Values estimated by a neural network

Crystal & Functional & Remark & Result \\
\hline
NaTaO$_{3}$/BaZr$_{0.75}$Hf$_{0.25}$O$_{3}$ heterojunction, (001) orientation, at the in-plane lattice constant of PbZrO$_{3}$ & an ML model of a dielectric-dependent hybrid with spin–orbit coupling & this method failed a lab check & hole barrier from NaTaO$_{3}$ into BaZr$_{0.75}$Hf$_{0.25}$O$_{3}$ 0.44 eV \\
β-Al$_{1.5}$In$_{0.25}$Ga$_{0.25}$O$_{3}$/β-AlIn$_{0.25}$Ga$_{0.75}$O$_{3}$ heterojunction, (001) orientation, at the in-plane lattice constant of β-Ga$_{2}$O$_{3}$ & an ML model of a dielectric-dependent hybrid with spin–orbit coupling & this method failed a lab check & hole barrier from β-Al$_{1.5}$In$_{0.25}$Ga$_{0.25}$O$_{3}$ into β-AlIn$_{0.25}$Ga$_{0.75}$O$_{3}$ -0.15 eV \\
β-Al$_{1.25}$In$_{0.25}$Ga$_{0.5}$O$_{3}$/β-(Al$_{0.375}$Ga$_{0.625}$)$_{2}$O$_{3}$ heterojunction, (010) orientation, at the in-plane lattice constant of β-Al$_{0.5}$In$_{0.5}$GaO$_{3}$ & an ML model of a dielectric-dependent hybrid with spin–orbit coupling & this method failed a lab check & hole barrier from β-Al$_{1.25}$In$_{0.25}$Ga$_{0.5}$O$_{3}$ into β-Al$_{0.75}$Ga$_{1.25}$O$_{3}$ -0.18 eV \\
Ba$_{0.5}$Ca$_{0.5}$HfO$_{3}$/NaSbO$_{3}$ heterojunction, (001) orientation, at the in-plane lattice constant of SrSnO$_{3}$ & an ML model of a dielectric-dependent hybrid with spin–orbit coupling & this method failed a lab check & hole barrier from Ba$_{0.5}$Ca$_{0.5}$HfO$_{3}$ into NaSbO$_{3}$ 0.10 eV \\
β-Al0.25In0.25Ga1.5O3/β-Al1.5In0.5O3 on β-Sc2O3(010) & an ML model of a dielectric-dependent hybrid with spin–orbit coupling & this method failed a lab check & hole barrier from β-Al$_{0.25}$In$_{0.25}$Ga$_{1.5}$O$_{3}$ into β-Al$_{1.5}$In$_{0.5}$O$_{3}$ 0.28 eV \\
PbZr$_{0.25}$Sn$_{0.75}$O$_{3}$/La$_{0.5}$Bi$_{0.5}$ScO$_{3}$ heterojunction, (001) orientation, at the in-plane lattice constant of PrScO$_{3}$ & an ML model of a dielectric-dependent hybrid with spin–orbit coupling & this method failed a lab check & hole barrier from PbZr$_{0.25}$Sn$_{0.75}$O$_{3}$ into La$_{0.5}$Bi$_{0.5}$ScO$_{3}$ -0.14 eV \\
CaTiO$_{3}$/NaSbO$_{3}$ heterojunction, (001) orientation, at the in-plane lattice constant of SrTiO$_{3}$ & an ML model of a dielectric-dependent hybrid with spin–orbit coupling & this method failed a lab check & hole barrier from CaTiO$_{3}$ into NaSbO$_{3}$ 0.89 eV \\
NaNbO3/LaLuO3 on YGaO3(001) & an ML model of a dielectric-dependent hybrid with spin–orbit coupling & this method failed a lab check & hole barrier from NaNbO$_{3}$ into LaLuO$_{3}$ -0.71 eV \\
PbTiO$_{3}$/BiGaO$_{3}$ heterojunction, (001) orientation, at the in-plane lattice constant of CaSnO$_{3}$ & an ML model of a dielectric-dependent hybrid with spin–orbit coupling & this method failed a lab check & hole barrier from PbTiO$_{3}$ into BiGaO$_{3}$ 0.23 eV \\
Ba$_{0.5}$Pb$_{0.5}$ZrO$_{3}$/La$_{0.5}$Bi$_{0.5}$YO$_{3}$ heterojunction, (001) orientation, at the in-plane lattice constant of KTaO$_{3}$ & an ML model of a dielectric-dependent hybrid with spin–orbit coupling & this method failed a lab check & hole barrier from Ba$_{0.5}$Pb$_{0.5}$ZrO$_{3}$ into La$_{0.5}$Bi$_{0.5}$YO$_{3}$ -0.39 eV \\
PbSnO3/BaZrO3 on BiSc0.75In0.25O3(001) & an ML model of a dielectric-dependent hybrid with spin–orbit coupling & this method failed a lab check & hole barrier from PbSnO$_{3}$ into BaZrO$_{3}$ 0.84 eV \\
PbZrO3/Na0.5Ag0.5Nb0.25Sb0.75O3 on LaScO3(001) & an ML model of a dielectric-dependent hybrid with spin–orbit coupling & this method failed a lab check & hole barrier from PbZrO$_{3}$ into Na$_{0.5}$Ag$_{0.5}$Nb$_{0.25}$Sb$_{0.75}$O$_{3}$ 0.55 eV \\
La$_{0.5}$Bi$_{0.5}$ScO$_{3}$/La$_{0.5}$Y$_{0.5}$Al$_{0.25}$Lu$_{0.75}$O$_{3}$ heterojunction, (001) orientation, at the in-plane lattice constant of PbTiO$_{3}$ & an ML model of a dielectric-dependent hybrid with spin–orbit coupling & this method failed a lab check & hole barrier from La$_{0.5}$Bi$_{0.5}$ScO$_{3}$ into La$_{0.5}$Y$_{0.5}$Al$_{0.25}$Lu$_{0.75}$O$_{3}$ 0.39 eV \\
KTa$_{0.75}$Nb$_{0.25}$O$_{3}$/LaAl$_{0.5}$In$_{0.5}$O$_{3}$ heterojunction, (001) orientation, at the in-plane lattice constant of PrScO$_{3}$ & an ML model of a dielectric-dependent hybrid with spin–orbit coupling & this method failed a lab check & hole barrier from KTa$_{0.75}$Nb$_{0.25}$O$_{3}$ into LaAl$_{0.5}$In$_{0.5}$O$_{3}$ 0.15 eV \\
La$_{0.5}$Y$_{0.5}$ScO$_{3}$/Ba$_{0.5}$Pb$_{0.5}$TiO$_{3}$ heterojunction, (001) orientation, at the in-plane lattice constant of KTaO$_{3}$ & an ML model of a dielectric-dependent hybrid with spin–orbit coupling & this method failed a lab check & hole barrier from La$_{0.5}$Y$_{0.5}$ScO$_{3}$ into Ba$_{0.5}$Pb$_{0.5}$TiO$_{3}$ -0.87 eV \\
β-(Al$_{0.75}$In$_{0.25}$)$_{2}$O$_{3}$/β-AlGaO$_{3}$ heterojunction, (−201) orientation, at the in-plane lattice constant of β-Al$_{1.5}$Ga$_{0.5}$O$_{3}$ & an ML model of a dielectric-dependent hybrid with spin–orbit coupling & this method failed a lab check & hole barrier from β-Al$_{1.5}$In$_{0.5}$O$_{3}$ into β-AlGaO$_{3}$ 0.25 eV \\
β-AlGaO3/β-Ga2O3 on β-Al1.25Ga0.75O3(010) & an ML model of a dielectric-dependent hybrid with spin–orbit coupling & this method failed a lab check & hole barrier from β-AlGaO$_{3}$ into β-Ga$_{2}$O$_{3}$ -0.01 eV \\
β-Al$_{0.75}$In$_{0.25}$GaO$_{3}$/β-Al$_{0.5}$In$_{0.25}$Ga$_{1.25}$O$_{3}$ heterojunction, (001) orientation, at the in-plane lattice constant of β-Al$_{0.5}$In$_{0.25}$Ga$_{1.25}$O$_{3}$ & an ML model of a dielectric-dependent hybrid with spin–orbit coupling & this method failed a lab check & hole barrier from β-Al$_{0.75}$In$_{0.25}$GaO$_{3}$ into β-Al$_{0.5}$In$_{0.25}$Ga$_{1.25}$O$_{3}$ -0.09 eV \\
KTaO3/Ca0.5Pb0.5SnO3 on SrZr0.5Ti0.5O3(001) & an ML model of a dielectric-dependent hybrid with spin–orbit coupling & this method failed a lab check & hole barrier from KTaO$_{3}$ into Ca$_{0.5}$Pb$_{0.5}$SnO$_{3}$ -0.69 eV \\
Y0.5Bi0.5GaO3/BiScO3 on CaZrO3(001) & an ML model of a dielectric-dependent hybrid with spin–orbit coupling & this method failed a lab check & hole barrier from Y$_{0.5}$Bi$_{0.5}$GaO$_{3}$ into BiScO$_{3}$ -0.04 eV \\
YInO$_{3}$/SrZr$_{0.25}$Ti$_{0.75}$O$_{3}$ heterojunction, (001) orientation, at the in-plane lattice constant of CaSnO$_{3}$ & an ML model of a dielectric-dependent hybrid with spin–orbit coupling & this method failed a lab check & hole barrier from YInO$_{3}$ into SrZr$_{0.25}$Ti$_{0.75}$O$_{3}$ 0.23 eV \\
BaSnO$_{3}$/BaSn$_{0.25}$Ti$_{0.75}$O$_{3}$ heterojunction, (001) orientation, at the in-plane lattice constant of KTaO$_{3}$ & an ML model of a dielectric-dependent hybrid with spin–orbit coupling & this method failed a lab check & hole barrier from BaSnO$_{3}$ into BaSn$_{0.25}$Ti$_{0.75}$O$_{3}$ -0.53 eV \\
KNb$_{0.75}$Sb$_{0.25}$O$_{3}$/SrHfO$_{3}$ heterojunction, (001) orientation, at the in-plane lattice constant of LaScO$_{3}$ & an ML model of a dielectric-dependent hybrid with spin–orbit coupling & this method failed a lab check & hole barrier from KNb$_{0.75}$Sb$_{0.25}$O$_{3}$ into SrHfO$_{3}$ 0.36 eV \\
Ba$_{0.5}$Sr$_{0.5}$TiO$_{3}$/Ca$_{0.5}$Pb$_{0.5}$Sn$_{0.5}$Ti$_{0.5}$O$_{3}$ heterojunction, (001) orientation, at the in-plane lattice constant of AgSbO$_{3}$ & an ML model of a dielectric-dependent hybrid with spin–orbit coupling & this method failed a lab check & hole barrier from Ba$_{0.5}$Sr$_{0.5}$TiO$_{3}$ into Ca$_{0.5}$Pb$_{0.5}$Sn$_{0.5}$Ti$_{0.5}$O$_{3}$ -0.89 eV \\